Machine-learning estimates, not calculations

Pm-3m HfIr3 (111) with a P63/mmc V2AlC (0001) overlayer was studied in ML-r2SCAN+rVV10, where its W_sep equals 6.75 J m-2. Cmc21 MoP2 (021) with an Im-3m Mo (111) overlayer was studied in ML-r2SCAN+rVV10, where its W_sep equals 3.63 J m-2. Within ML-r2SCAN+rVV10, Pm-3n Mo3Ge (111) with a Pnma Pt2Ge3 (100) overlayer is found to have a W_sep of 4.12 J m-2. F-43m YNiBi (110) with a Pbcn AlTaO4 (010) overlayer was studied in ML-r2SCAN+rVV10, where its W_sep equals 1.06 J m-2. Within ML-r2SCAN+rVV10, Im-3m K(110) on P63/mmc InGaO3(0001) (remark: this method failed a lab check: work of separation) is found to have a W_sep of 1.65 J m-2. Pbcm TlF (100) with a P-6m2 ZrTe (10-10) overlayer was studied in ML-r2SCAN+rVV10 (remark: this method failed a lab check: work of separation), where its W_sep equals 0.29 J m-2. Within ML-r2SCAN+rVV10, P21 HfZrO4 (10-2) [ferroelectric hafnia (210)] with a Pnma Ca2GeO4 (010) overlayer is found to have a W_sep of 2.33 J m-2. Fm-3m Li2Te (110) with a P63/mmc Co (0001) overlayer was studied in ML-r2SCAN+rVV10 (remark: this method failed a lab check: work of separation), where its W_sep equals 1.09 J m-2. Fm-3m RbCl (110) with a F-43m ScPtSb (110) overlayer was studied in ML-r2SCAN+rVV10, where its W_sep equals 0.81 J m-2. Within ML-r2SCAN+rVV10, P21/c Co2Al9(001) on P63/mmc GaS(0001) (remark: this method failed a lab check: work of separation) is found to have a W_sep of 0.61 J m-2. Within ML-r2SCAN+rVV10, Pnma FeB (110) with a P63/mmc Er (10-10) overlayer is found to have a W_sep of 3.52 J m-2. Within ML-r2SCAN+rVV10, P-3m1 Ba3MgNb2O9 (11-20) with a Pnma LaLuO3 (100) overlayer is found to have a W_sep of 2.13 J m-2. Within ML-r2SCAN+rVV10, I-4 ZnGa2Te4 (001) with an I41md NbP (001) overlayer (remark: this method failed a lab check: work of separation) is found to have a W_sep of 2.53 J m-2. Within ML-r2SCAN+rVV10, Cmcm NbB (111) with a P63/mmc Ti (10-10) overlayer is found to have a W_sep of 4.86 J m-2. Fd-3m Bi2Ir2O7(111) on I4/mcm RbN3(100) was studied in ML-r2SCAN+rVV10 (remark: this method failed a lab check: work of separation), where its W_sep equals 0.63 J m-2. Within ML-r2SCAN+rVV10, P63mc PbI2 (0001) [4H polytype] with a Pm-3m AuZn (110) overlayer (remark: this method failed a lab check: work of separation) is found to have a W_sep of 0.31 J m-2.